These calculated values have been blurred a little, so none is exact

## β-Ga2O3 (C2/m), complex of a vacancy on the O sublattice and the N_O substitutional defect at nearest-neighbour separation
approximate HSE06 results
E(+2/+1) − E_VBM: 1.32 eV

## 2H-WS2 (P63/mmc), S vacancy beside a Mo atom occupying a W site
approximate HSE06 results
binding energy (Fermi level at mid-gap): -0.23 eV

## cuprite (Cu2O), 1NN complex of the V_Cu defect with substitutional Na on the Cu site
approximate HSE06 results
binding energy (positive if they attract) (Na_Cu(0) + v_Cu(-1) → Na_Cu–v_Cu(-1)): 0.95 eV

## diamond-cubic Ge, Al-on-Ge substitution adjacent to Al on the Ge sublattice
approximate HSE06 results
remark: Al_Ge–Al_Ge(0) may not be converged
binding energy, neutral complex from neutral partners: -0.03 eV

## ZB GaAs, In_Ga-Se_As pair
approximate HSE06 results
neutral complex dissociation energy: 0.22 eV

## monoclinic HfO2, F_O substitutional defect and the Lu_Hf substitutional defect side by side
approximate HSE06 results
ε(+1/0) above the valence band maximum: 0.26 eV

## rock-salt MgO, extra H atom between lattice sites with the Mg vacancy as its nearest neighbour
approximate HSE06 results
position of the -1/-3 level above the VBM: 6.07 eV

## SnO2 (P42/mnm), migration of interstitial H, rutile, charge +1
approximate r2SCAN results
rate-limiting migration barrier (along [0 0 1]): 0.26 eV

## cubic BN, first-neighbour pair formed by the V_N defect and an interstitial H atom
approximate HSE06 results
remark: the atom fills the vacancy; v_N–H_i can rearrange into a lower defect
ε(+2/+1) − E_V: 3.13 eV

## silicon, Ge on Si's site next to In on Si's site
approximate HSE06 results
remark: Ge_Si–In_Si(+1) may not be converged; Ge_Si–In_Si(0) may not be converged; at or just beyond a band edge in HSE06
E_C − ε(+1/0): 1.61 eV

## zinc-blende BAs, complex of a single B vacancy and the Be-on-B substitution at nearest-neighbour separation
approximate HSE06 results
remark: at or just beyond a band edge in HSE06
thermodynamic charge transition level (+1/0) from the valence band: 0.36 eV

## GaP, Zn_Ga bound to a nearest-neighbour Ga vacancy carrying total charge -4, zinc-blende
approximate r2SCAN results
remark: The guest and the vacancy have formal charges of one sign, so they may repel, and be kept together only by the definition
hopping barrier for long-range diffusion (in all three dimensions): 1.91 eV